Estimated by a model fitted to DFT

At the ML-predicted r²SCAN+rVV10 level, cubic ScNiSb(100) on top of cubic SrZrO3(110) shows an interface separation energy of 1.4 J m⁻². At the ML-predicted r²SCAN+rVV10 level, cubic LaMg(100) on top of orthorhombic SrNbO3(010) shows an interface separation energy of 2.95 J m⁻².